Surrogate-model predictions

[surrogate hybrid DFT (HSE06)] diamond cubic elemental silicon, P on a lattice site complexed with Ni at an interstitial site: binding energy for P_Si^+ + Ni_i^0 -> (P_Si-Ni_i)^+ (isolated defects minus complex) = -0.08 eV
[ML-estimated hybrid DFT (HSE06)] o-hafnium(IV) oxide [Pca21], Cd at the Hf position complexed with Si at the Hf position: binding energy for Cd_Hf^2- + Si_Hf^- -> (Cd_Hf-Si_Hf)^3- (isolated defects minus complex) = 0.17 eV
[ML-estimated hybrid DFT (HSE06)] β-trisilicon tetranitride [P63/m], S at the N position complexed with a N vacancy defect: binding energy for S_N^+ + v_N^+ -> (S_N-v_N)^2+ (isolated defects minus complex) = -0.16 eV
[surrogate hybrid DFT (HSE06)] wurtzite zinc monoxide, Ta at the Zn position complexed with Zr at the Zn position: binding energy for Ta_Zn^2+ + Zr_Zn^2+ -> (Ta_Zn-Zr_Zn)^4+ (isolated defects minus complex) = -1.67 eV
[ML-estimated hybrid DFT (HSE06)] zinc-blende InP [F-43m], As on In's site next to La on In's site: binding energy for As_In^0 + La_In^0 -> (As_In-La_In)^0 (isolated defects minus complex) = 0.34 eV
[surrogate hybrid DFT (HSE06)] zinc-blende ZnTe, Cl at an interstitial site complexed with Cu at an interstitial site: binding energy for n-type limit, E_F = E_c (isolated defects minus complex) = 0.06 eV
[ML-hybrid DFT (HSE06)] hexagonal lanthanum sesquioxide [P-3m1], As at the La position complexed with Hf at the La position: binding energy for As_La^2- + Hf_La^+ -> (As_La-Hf_La)^- (isolated defects minus complex) = 0.62 eV
[surrogate hybrid DFT (HSE06)] diamond-cubic germanium, Al on a lattice site complexed with La on a lattice site: binding energy for Al_Ge^- + La_Ge^+ -> (Al_Ge-La_Ge)^0 (isolated defects minus complex) = 0.77 eV